Estimates from a network trained on simulations for known or invented materials (not calculations).

Formula & Symmetry & Theory & Remark & Result \\
\hline
PmUSn$_{3}$ & Pmmn, #59 & ML-r²SCAN & 4f levels left out & estimated bandgap 0.00 eV \\
Ti$_{2}$Pd$_{2}$InAg & I$\bar{4}$2d, #122 & ML-r²SCAN & - & hole eff. mass 1.82 m0 \\
single-layer germanium monosulfide/molybdenum(111) interface & - & ML-r²SCAN+rVV10 with HSE06 band edges & this method failed a lab check & n-type Schottky barrier 1.08 eV \\
CaZnNbO$_{4}$·H$_{2}$O & Cc, #9 & ML-r²SCAN & - & Tr(κ$_{L}$)/3 of the isotopically pure material at room temperature (BTE, r2SCAN functional) 3.3 W m-1 K-1 \\